{"formula": "monoclinic gadolinium tungstate (Gd2W3O12)", "sg": "P2_1, no. 4", "xc": "ML-DFT-r2SCAN", "enthalpy of formation [eV atom⁻¹]": -2.8}
{"formula": "tetragonal RbTi4W18Si4", "sg": "P4/mmm, no. 123", "xc": "ML-DFT-r2SCAN", "enthalpy of formation [eV atom⁻¹]": -0.2}
{"formula": "monoclinic Y7Sc7Zn5I2O33", "sg": "C2/c, no. 15", "xc": "ML-HSE06+D3", "enthalpy of formation [eV atom⁻¹]": -2.8}
{"formula": "cubic Hf3Te2O12", "sg": "Ia-3d, no. 230", "xc": "ML-DFT-r2SCAN", "enthalpy of formation [eV atom⁻¹]": -2.4}